Surrogate-model predictions

estimated r²SCAN+rVV10 predicts that I4/m Nb5Se4(110) on Fm-3m NbC(100) has a W_sep of 1.14 J/m².
estimated r²SCAN+rVV10 predicts that P-3m1 Ni2In3(01-11) on Fd-3m C(111) (remark: this method failed a lab check: work of separation) has a W_sep of 2.82 J/m².
estimated r²SCAN+rVV10 gives Fm-3m NbC(100)/P4/mmm MnPt(001) a W_sep of 2.96 J/m².
estimated r²SCAN+rVV10 gives P4/mmm PdHg(111) on R-3m RbLaS2(10-14) (remark: this method failed a lab check: work of separation) a W_sep of 1.14 J/m².
estimated r²SCAN+rVV10 predicts that P-3m1 CaMg2Bi2(10-11)/Pnma Ca2Si(100) has a W_sep of 0.94 J/m².
estimated r²SCAN+rVV10 predicts that I4/mcm Cr5B3(001)/I4_1/a CaWO4(001) (remark: this method failed a lab check: work of separation) has a W_sep of 2.37 J/m².
estimated r²SCAN+rVV10 predicts that Fm-3m Pb(111)/Pnma BaCu2Se2(001) (remark: this method failed a lab check: work of separation) has a W_sep of 1.12 J/m².
estimated r²SCAN+rVV10 predicts that P2_1 Te2O5(001)/P6_3/mmc Na3Sb(0001) has a W_sep of 1.47 J/m².
estimated r²SCAN+rVV10 predicts that F-43m ZnS(111)A/R-3m Bi2Te3(0001) has a W_sep of 0.26 J/m².
estimated r²SCAN+rVV10 gives C2/m ZnV2O6(001) on I4/mmm Bi2O2Se(103) a W_sep of 0.66 J/m².
estimated r²SCAN+rVV10 predicts that Fm-3m Cu(111)/P-6m2 WN(10-10) has a W_sep of 1.97 J/m².
estimated r²SCAN+rVV10 gives Cmcm NiB(010)/I4/m Hf5Te4(110) a W_sep of 1.68 J/m².